Rough figures, taken from calculations and perturbed at random

approximate HSE06 gives the Mg_Hf-Si_Hf complex in monoclinic HfO2 (remark: some electrons of Mg_Hf–Si_Hf(-3) may be the host's own; some electrons of Mg_Hf–Si_Hf(-4) may be the host's own; Mg_Hf–Si_Hf(-4) may not be converged) a thermodynamic charge transition level (-3/-4) from the valence band of 6.13 eV.

approximate HSE06 gives nitrogen on the oxygen site next to a hydrogen atom at an interstitial site in rutile SnO2 a +1/0 level, VBM-referenced of 0.14 eV.